Machine-learning estimates, not calculations

{"compound": "La2O3", "space_group": "P-3m1", "system": "Ga migration by the interstitial mechanism, hexagonal, charge -1", "method": "ML-r2SCAN", "migration barrier [eV]": 1.07}
{"compound": "cubic BN", "system": "Li_B-H_i pair", "method": "ML-estimated HSE06", "binding energy (positive if they attract) (Li_B(0) + H_i(+1) → Li_B–H_i(+1)) [eV]": 2.18}
{"compound": "SnO", "space_group": "P4/nmm", "system": "Pd(i) in the +1 charge state, tetragonal", "method": "surrogate r2SCAN", "hopping barrier for long-range diffusion [eV]": 0.62}
{"compound": "InGaZnO4", "space_group": "P2/m", "system": "W_Ga-Zr_In pair, an ordered alloy", "method": "estimated HSE06", "binding energy evaluated at mid-gap [eV]": -0.62}
{"compound": "Al2O3", "space_group": "C2/m", "system": "interstitially diffusing P, q = +1, θ-phase", "method": "ML-predicted HSE06", "rate-limiting migration barrier [eV]": 0.75}
{"compound": "Ge", "space_group": "Fd-3m", "system": "interstitial Au diffusion, diamond-cubic, charge -1", "method": "ML-HSE06", "diffusion barrier [eV]": 0.7}
{"compound": "diamond cubic silicon", "system": "vanadium interstitial paired with the vanadium interstitial", "method": "ML-predicted HSE", "complex binding energy for neutral defects (isolated defects minus complex) [eV]": 1.5}
{"compound": "zircon, ZrSiO4", "system": "Cu on Zr's site next to Ti on Si's site", "method": "ML-HSE06", "binding energy (positive if they attract) (Cu_Zr(-1) + Ti_Si(0) → Cu_Zr–Ti_Si(-1)) [eV]": 0.54}
{"compound": "quartz (SiO2)", "space_group": "No. 154", "system": "defect pair of carbon substituting for oxygen and interstitial vanadium", "method": "ML-estimated hybrid DFT (HSE06)", "pairing energy ((C_{O}-vanadium_{i})^+2 from C_{O}^0 + vanadium_{i}^+2, energy released on pairing) [eV]": 1.6}
{"compound": "rutile TiO2", "space_group": "P42/mnm", "system": "Cu_Ti substitutional defect and interstitial F on neighbouring sites", "method": "ML-HSE06", "complex binding energy with E_F at the host's own trapped hole's level [eV]": 0.57}
{"compound": "sphalerite-type CdTe", "system": "Li on Cd's site next to a vacancy of Te", "method": "ML-HSE06", "binding energy with the Fermi level at the valence band's top [eV]": 0.74}
{"compound": "monoclinic ZrO2", "space_group": "P21/c", "system": "Ba on Zr's site next to interstitial F", "method": "ML-estimated HSE06", "binding energy (positive if they attract) (Ba_Zr(0) + F_i(-1) → Ba_Zr–F_i(-1)) [eV]": 1.86}
{"compound": "wurtzite AlN", "space_group": "P63mc", "system": "As on N's site next to C on N's site", "method": "surrogate HSE06", "binding energy (positive if they attract) (As_N(+3) + C_N(+1) → As_N–C_N(+4)) [eV]": 1.46}
{"compound": "2H-WS2", "space_group": "P63/mmc", "system": "Se_S-Be_i pair", "method": "surrogate HSE06", "binding energy (positive if they attract) (between neutral defects) [eV]": 0.03}
{"compound": "monoclinic HfO2", "system": "Fe_Hf substitution next to a W_Hf substitution", "method": "surrogate HSE06", "defect-pair binding energy for Fe_Hf(0) + W_Hf(+2) → Fe_Hf–W_Hf(+2) [eV]": 0.1}
{"compound": "Cu2O", "space_group": "Pn-3m", "system": "+3 state of N on interstitial sites, cuprite", "method": "ML-r2SCAN", "activation energy for migration [eV]": 0.79}